Properties predicted by machine learning for real and hypothetical materials (not first-principles results).

## amorphous Ge9Sb32Te34Se25 (at.%)
ML-r²SCAN results
remark: a learned potential made the glass
εs: 34

## amorphous Si0.44La0.28Sr0.18Al0.1O1.01N0.41
ML-r²SCAN results
remark: a learned potential made the glass
εs: 14

## amorphous Sn74Au19W7 oxide
ML-r²SCAN results
remark: a learned potential made the glass
εs: 15

## amorphous Si61Al39 oxynitride with 44% N
ML-r²SCAN results
remark: a learned potential made the glass
εs: 8

## amorphous Zr68La32 oxide
ML-r²SCAN results
remark: a learned potential made the glass
εs: 24

## amorphous Ge26Te18Se33S23
ML-r²SCAN results
remark: a learned potential made the glass
εs: 9

## amorphous (SiO2)0.83(Lu2O3)0.17
ML-r²SCAN results
remark: a learned potential made the glass
εs: 6.5

## amorphous (GeO2)0.647(Sc2O3)0.156(TiO2)0.197
ML-r²SCAN results
remark: a learned potential made the glass
εs: 12

## amorphous (SnO2)0.788(Al2O3)0.109(In2O3)0.103
ML-r²SCAN results
remark: a learned potential made the glass
εs: 14

## amorphous B2O3–SiO2–TiO2 (68.1 mol% B2O3, 26.9 mol% SiO2, 5 mol% TiO2)
ML-r²SCAN results
remark: a learned potential made the glass
εs: 3.7

## amorphous (In2O3)0.316(GeO2)0.382(WO3)0.303
ML-r²SCAN results
remark: a learned potential made the glass
εs: 12

## Ta48Al21Si31 glass (at.%)
ML-r²SCAN results
remark: a learned potential made the glass
εs: 18

## amorphous Hf71Pt15Y14 oxide
ML-r²SCAN results
remark: a learned potential made the glass
εs: 19

## amorphous In10Hf6Te84 (at.%)
ML-r²SCAN results
remark: a learned potential made the glass
εs: 34

## amorphous Ti34Ge9Te57
ML-r²SCAN results
remark: a learned potential made the glass
εs: 22

## amorphous Fe53Ge21Ta19Si7 oxide
ML-r²SCAN results
remark: a learned potential made the glass
εs: 12